Estimates for ideal, clean interfaces

[ML-estimated r2SCAN+rVV10] Fm-3m TaN(100) on Fm-3m YP(100): work of separation = 1.56 J/m²
[ML-estimated r2SCAN+rVV10] Fd-3m HfW2(100) on P-6m2 MoP(0001): work of separation = 5.55 J/m²
[ML-estimated r2SCAN+rVV10] barium zinc oxysulfide (110)/cesium bromide (110) interface: work of separation = 0.62 J/m²
[ML-estimated r2SCAN+rVV10] yttrium monosilicide (010)/iridium (110) interface: work of separation = 4.83 J/m²
[ML-estimated r2SCAN+rVV10] Pd3B (001)/rhenium (10-11) interface: work of separation = 4.6 J/m²
[ML-estimated r2SCAN+rVV10] P63/mmc V2GaC(0001) on Fm-3m Co2MnGe(110): work of separation = 5.19 J/m²
[ML-estimated r2SCAN+rVV10] yttrium diboride (11-20)/hexagonal yttrium disilicide (10-10) interface: work of separation = 2.55 J/m²
[ML-estimated r2SCAN+rVV10] ditantalum boride (101)/Bi2Te2S (0001) interface (remark: this method failed a lab check: work of separation): work of separation = 1.87 J/m²
[ML-estimated r2SCAN+rVV10] Zr5Al3C (0001)/Y5Si3 (0001) interface: work of separation = 2.69 J/m²
[ML-estimated r2SCAN+rVV10] strontium oxide (100)/tin(IV) fluoride (001) interface: work of separation = 0.43 J/m²
[ML-estimated r2SCAN+rVV10] film of lead (111) on fluorite-structured lead fluoride (110) (remark: this method failed a lab check: a work of adhesion's change between two substrates): work of separation = 0.34 J/m²
[ML-estimated r2SCAN+rVV10] iron platinum (101)/Ti3AlC (100) interface: work of separation = 3.69 J/m²
[ML-estimated r2SCAN+rVV10] P63/mmc Dy(10-10) on Pm-3m HoHg(100): work of separation = 2.41 J/m²
[ML-estimated r2SCAN+rVV10] P63/mmc Ti3SiC2(0001) on Fm-3m ThO2(111) (remark: this method failed a lab check: work of separation): work of separation = 2.05 J/m²
[ML-estimated r2SCAN+rVV10] film of calcium (111) on fluorite-structured thorium dioxide (111) (remark: this method failed a lab check: a work of adhesion's change between two substrates): work of separation = 0.98 J/m²
[ML-estimated r2SCAN+rVV10] Cr5B3 (101)/LaZn5 (10-10) interface: work of separation = 3.67 J/m²